A fitted model's guesses.

When AsFe₆Co (space group R3̄m) is calculated with ML-r2SCAN meta-GGA, the electronic DOS at the Fermi energy is 0.530 per eV per atom.

We ran ML-r2SCAN+rVV10 on MnBr3F4 (space group P-1) and found that its electronic DOS at the Fermi energy is 0.250 per eV per atom.

When Co₂₄Ga₃V₃Sb₂ (space group C222₁) is calculated with ML-r2SCAN meta-GGA, the electronic DOS at the Fermi energy is 0.706 per eV per atom.

When V2CuGaTe4 (space group I-4) is calculated with ML-r2SCAN+rVV10, the electronic DOS at the Fermi energy is 0.178 per eV per atom.